| formula | space group | system | method | remark | result |
|---|---|---|---|---|---|
| glassy germanium-selenium-sulfur (23 at.% Ge, 69 at.% Se and 8 at.% S) | - | - | ML-r²SCAN | a learned potential made the glass | static dielectric constant 7.38 |
| P42/mnm TaO2(100) on I222 Ag2BaSnS4(001) | - | - | ML-r2SCAN+rVV10 | this method failed a lab check | ideal work of separation 0.83 J/m2 |
| P63/mmc Cr2AlC(0001) on P42/mnm GeO2(100) | - | - | ML-r2SCAN+rVV10 with HSE06 band edges | this method failed a lab check | Schottky barrier to the conduction band 0.04 eV |
| Bi2O2(SeO3) | Aem2, orthorhombic | fluorine atom occupying an oxygen lattice site (FO) | ML-r2SCAN+rVV10 with HSE06 band edges | further charges may be stable | (0/-) acceptor level above the valence band 2.83 eV |
| Bi3ScSi6O18 | P3, trigonal | vanadium atom occupying a scandium lattice site | an ML model of the study of a defect (r2SCAN, against HSE06's band edges) | further charges may be stable | ΔEf of the defect at midgap under optimal growth conditions for its formation 0.34 eV |
| PtSeO | R-3m | - | ML-r2SCAN+rVV10 | - | predicted band gap 0.59 eV |
| NiRh3Ga2 intermetallic | P4/mmm, tetragonal | - | ML-r²SCAN | - | incompressibility 217 GPa |
| CaLa4Si3O13 | P63, hexagonal | neutral vacant oxygen site (VO), O-rich | ML-r²SCAN | - | E_form 6.03 eV |
| crystalline YZrN2 on amorphous HfO2 | - | - | ML-r²SCAN | a learned potential made the glass | work of separation with slabs frozen at the interface geometry 2.35 J/m2 |
| AuSiSr2(10-13) | P63/mmc, hexagonal | - | ML-PBEsol | - | electron work function 2.80 eV |
| Sc(0001) coating on LiAlO2(100) | - | - | ML-r2SCAN+rVV10 with HSE06 band edges | - | Schottky barrier to the conduction band 1.43 eV |
| β-(AlxGa1−x)2O3 (x = 0.25)/β-AlScO3 interface on β-Al0.5Ga1.5O3(−201) | - | - | an ML model of a dielectric-dependent hybrid+SOC | this method failed a lab check | valence band discontinuity ΔEv (positive if higher in β-Al0.5Ga1.5O3) 0.15 eV |
| Ag2Cr3Pd4Si3O24 | Cc, monoclinic | - | ML-r²SCAN | without LO-TO splitting | maximum zone-center phonon frequency (no LO-TO splitting) 961 cm-1 |
| erbium nickel boride ErNi4B | P6/mmm, hexagonal | (0001) surface | ML-RPBE | - | hydrogen adsorption energy calculated with the RPBE functional -0.77 eV |
| glassy silicon-antimony-tellurium (23 at.% Si, 15 at.% Sb and 62 at.% Te) | - | - | ML-r2SCAN+rVV10 | a learned potential made the glass | density 4.83 g/cm^3 |
| CaFCl(001) | Pnma, orthorhombic | - | ML-r2SCAN+rVV10 | - | ionization potential (IP) 8.15 eV |
| Al(111) coating on Nb2O5(110) | - | - | ML-r2SCAN+rVV10 with HSE06 band edges | - | Schottky barrier to the conduction band 0.48 eV |
| barium scandium tantalum sulfide Ba2ScTaS6 | P21/c, monoclinic | - | ML-HSE06 | - | optical dielectric constant 8.1 |
| P-3m1 Ho2O2Se(0001) on P-43m Cu3NbSe4(100) | - | - | ML-r2SCAN+rVV10 with HSE06 band edges | 4f levels left out | valence band discontinuity ΔEv (positive if higher in Ho2O2Se) 0.54 eV |
| omega-hafnium | - | Al at infinite dilution | ML-r²SCAN | - | heat of solution with respect to the pure elemental solute -0.53 eV |
| Al alloyed with F (T = 900 K) | - | - | ML-r²SCAN | - | grain boundary segregation free energy -0.72 eV |
| KNa7Al8Si8O32(111) | P1, triclinic | from the bulk band edges | ML-r²SCAN | - | ionization potential (IP) 6.50 eV |
| glassy Sr-doped ZrO2 (14 cation % Sr) | - | - | ML-r²SCAN | a learned potential made the glass | static dielectric constant 21.9 |
| sodium lithium yttrium oxide Na3Li3Y4O9 | R3m, rhombohedral | - | ML-HSE06 | - | static εr 14.8 |
| Sb2Te2S | R-3m | - | ML-r2SCAN+rVV10 | - | Tr(κL)/3 of the isotopically pure material at 300 K (BTE, r2SCAN functional) 1.66 W/(m·K) |
| Ta alloyed with La (T = 500 K) | - | - | ML-r²SCAN | - | grain boundary segregation free energy -1.36 eV |
| lanthanum manganese calcium germanide La2Mn3CaGe4 | P-4m2, tetragonal | (001) surface | ML-r²SCAN | - | surface energy γ 1.06 J/m2 |
| V2GaC(0001)/OsAl2(001) | - | - | ML-r2SCAN+rVV10 with HSE06 band edges | this method failed a lab check | Schottky barrier to the conduction band 0.37 eV |
| La3Pt2Sn4 intermetallic | C2/m, monoclinic | - | ML-r²SCAN | - | plasma frequency ωp 2.58 eV |
| Zr3Fe4Sn4 intermetallic | Pnma, orthorhombic | (011) surface | ML-r²SCAN | - | surface energy γ 1.32 J/m2 |
| yttrium zirconium gallium antimonide Y2Zr4Ga3Sb3 | Cmcm, orthorhombic | - | ML-r2SCAN+rVV10 | - | predicted band gap 0.00 eV |
| BaSnO3/KTaO3 on BaHf0.5Sn0.5O3(001) | - | - | an ML model of a dielectric-dependent hybrid+SOC | this method failed a lab check | conduction band discontinuity ΔEc (positive if higher in KTaO3) 0.79 eV |